ML estimates for possibly hypothetical materials (not calculations).

| crystal | method | remark | result |
|---|---|---|---|
| CuAlS$_2$(101) [I$\bar{4}$2d]/AgI(110) [F$\bar{4}$3m] stack | ML-r2SCAN+rVV10 with HSE06 band edges | - | CBO (CuAlS$_2$ − AgI) 0.98 eV |
| Ga$_2$AsP(100) [P$\bar{4}$m2] [zincblende (110)]/ZrS$_2$(0001) [P$\bar{3}$m1] stack | ML-r2SCAN+rVV10 with HSE06 band edges | - | CBO (Ga$_2$AsP − ZrS$_2$) 1.35 eV |
| KBiS$_2$(10$\bar{1}$4) [R$\bar{3}$m]/Ca$_3$SnO(110) [Pm$\bar{3}$m] stack | ML-r2SCAN+rVV10 with HSE06 band edges | - | CBO (KBiS$_2$ − Ca$_3$SnO) -1.09 eV |
| LiBr(100) [Fm$\bar{3}$m]/CoSi(110) [P2$_1$3] stack, coincidence cell 2 | ML-r2SCAN+rVV10 with HSE06 band edges | - | CBO (LiBr − CoSi) 2.73 eV |
| CdS(100) [F$\bar{4}$3m]/Cu$_2$MgSiSe$_4$(010) [Pmn2$_1$] stack | ML-r2SCAN+rVV10 with HSE06 band edges | - | CBO (CdS − Cu$_2$MgSiSe$_4$) -0.60 eV |
| RbTmS$_2$(0001) [R$\bar{3}$m]/SrIn$_2$O$_4$(100) [Pnma] stack | ML-r2SCAN+rVV10 with HSE06 band edges | 4f levels left out | CBO (RbTmS$_2$ − SrIn$_2$O$_4$) 1.11 eV |
| P4/nmm CaHBr(001) on Pm-3m Sr3BiN(100) | ML-r2SCAN+rVV10 with HSE06 band edges | - | CBO (CaHBr − Sr$_3$BiN) -0.19 eV |
| Fm-3m BaSe(100) on Pmn21 AgCu2PS4(110) | ML-r2SCAN+rVV10 with HSE06 band edges | - | CBO (BaSe − AgCu$_2$PS$_4$) 0.29 eV |
| SrY$_2$O$_4$(101) [Pnma]/CuAlO$_2$(01$\bar{1}$2) [R$\bar{3}$m] stack | ML-r2SCAN+rVV10 with HSE06 band edges | - | CBO (SrY$_2$O$_4$ − CuAlO$_2$) 0.32 eV |
| La$_2$SiO$_5$(10$\bar{1}$) [P2$_1$/c]/NaLuS$_2$(10$\bar{1}$4) [R$\bar{3}$m] stack | ML-r2SCAN+rVV10 with HSE06 band edges | - | CBO (La$_2$SiO$_5$ − NaLuS$_2$) 1.17 eV |
| GdScO$_3$(110) [Pnma]/Zn$_2$SiO$_4$(11$\bar{2}$0) [R$\bar{3}$] stack | ML-r2SCAN+rVV10 with HSE06 band edges | 4f levels left out | CBO (GdScO$_3$ − Zn$_2$SiO$_4$) 2.00 eV |
| ZnAs(010) [Pbca]/CuI(10$\bar{1}$0) [P6$_3$mc] stack | ML-r2SCAN+rVV10 with HSE06 band edges | - | CBO (ZnAs − CuI) -1.11 eV |
| C(100) [Fd$\bar{3}$m]/Tm$_2$O$_2$S(01$\bar{1}$1) [P$\bar{3}$m1] stack | ML-r2SCAN+rVV10 with HSE06 band edges | 4f levels left out | CBO (C − Tm$_2$O$_2$S) 2.39 eV |
| BaO(100) [Fm$\bar{3}$m]/TlErS$_2$(0001) [R$\bar{3}$m] stack | ML-r2SCAN+rVV10 with HSE06 band edges | 4f levels left out | CBO (BaO − TlErS$_2$) 0.53 eV |
| HfO$_2$(111) [Fm$\bar{3}$m]/AlP(111)A [F$\bar{4}$3m] stack, coincidence cell 2 | ML-r2SCAN+rVV10 with HSE06 band edges | - | CBO (HfO$_2$ − AlP) 0.26 eV |
| Sr$_2$PdO$_3$(001) [Immm]/SnF$_4$(001) [I4/mmm] stack, coincidence cell 2 | ML-r2SCAN+rVV10 with HSE06 band edges | - | CBO (Sr$_2$PdO$_3$ − SnF$_4$) 1.01 eV |
| ThCl$_4$(101) [I4$_1$/amd]/Ag$_2$MoO$_4$(110) [Fd$\bar{3}$m] stack | ML-r2SCAN+rVV10 with HSE06 band edges | - | CBO (ThCl$_4$ − Ag$_2$MoO$_4$) 0.57 eV |
| SnS$_2$(0001) [P$\bar{3}$m1]/BaTiO$_3$(010) [Amm2] stack | ML-r2SCAN+rVV10 with HSE06 band edges | - | CBO (SnS$_2$ − BaTiO$_3$) -1.57 eV |
| F-43m ScNiBi(110) on Pmc21 AlInN2(100) [wurtzite (11-20)] | ML-r2SCAN+rVV10 with HSE06 band edges | - | CBO (ScNiBi − AlInN$_2$) -0.26 eV |
| HfO$_2$(110) [Fm$\bar{3}$m]/RbNdS$_2$(0001) [R$\bar{3}$m] stack | ML-r2SCAN+rVV10 with HSE06 band edges | 4f levels left out | CBO (HfO$_2$ − RbNdS$_2$) -1.25 eV |
| ZrO$_2$(100) [P4$_2$/nmc]/Na$_2$O(110) [Fm$\bar{3}$m] stack, coincidence cell 2 | ML-r2SCAN+rVV10 with HSE06 band edges | - | CBO (ZrO$_2$ − Na$_2$O) 1.60 eV |
| LiC(011) [Immm]/TeO$_2$(100) [P4$_1$2$_1$2] stack | ML-r2SCAN+rVV10 with HSE06 band edges | - | CBO (LiC − TeO$_2$) 0.44 eV |
| ZrO$_2$(001) [P4$_2$/nmc]/CaTiO$_3$(010) [Pnma] stack | ML-r2SCAN+rVV10 with HSE06 band edges | - | CBO (ZrO$_2$ − CaTiO$_3$) 1.10 eV |
| Fm-3m NaBr(100) on P-4m2 AlInP2(001) [zincblende (100)] | ML-r2SCAN+rVV10 with HSE06 band edges | - | CBO (NaBr − AlInP$_2$) 0.80 eV |